Surrogate-model predictions

C40-type vanadium disilicide (0001)/scandium (0001) interface by ML-predicted r2SCAN+rVV10 (remark: this method has passed no lab check, and failed one on pairs that react) → work of separation 3.52 J/m²
IrGe4 (0001) [P3121] covered by ZrRu (100) [Pm-3m] by ML-predicted r2SCAN+rVV10 → work of separation 4.27 J/m²
I41/amd Sn(101) on I4/mcm Mo2B(211) by ML-predicted r2SCAN+rVV10 → work of separation 2.66 J/m²
titanium dioxide (112) [I41/amd] covered by Y4C5 (100) [Pbam] by ML-predicted r2SCAN+rVV10 (remark: this method failed a lab check: work of separation) → work of separation 1.58 J/m²